At the ML-HSE06 hybrid DFT level, Lu2Te3O12 (space group #60) (remark: without LO-TO splitting) shows a highest optical phonon frequency at Γ of 907 cm^-1.
At the ML-r2SCAN+rVV10 level, CsErZnTe3 (space group #63) (remark: without LO-TO splitting) shows a highest optical phonon frequency at Γ of 186 cm^-1.
According to ML-r2SCAN meta-GGA, SrEuSc2O5 (space group #2) (remark: without LO-TO splitting) has a highest optical phonon frequency at Γ of 647 cm^-1.
According to ML-r2SCAN+rVV10, CdIn4As4S (space group #160) (remark: without LO-TO splitting) has a highest optical phonon frequency at Γ of 287 cm^-1.